Estimated by a model fitted to DFT

At the estimated r2SCAN+rVV10 level, P63/mmc Ti3Al(10-10) on Fm-3m MgO(100) (remark: this method failed a lab check: work of separation) shows an ideal work of separation (W_sep) of 1.7 J/m2.
At the estimated r2SCAN+rVV10 level, AlP (110) with a ScPt (110) overlayer (remark: this method failed a lab check: work of separation) shows an ideal work of separation (W_sep) of 1.75 J/m2.